{"formula": "RbNaHgF6", "sg": "P312", "xc": "ML-r²SCAN shifted to the HSE06 gap", "estimated absorption onset relative to the band gap [eV]": 0.03}